Calculated results with some random noise added

crystal, space group, case, theory, binding energy (positive if they attract) (N_O(-1) + N_O(+2) → N_O–N_O(+1)) [eV]
monoclinic HfO2, P2_1/c, N_O-N_O complex, approximate HSE06, 2.59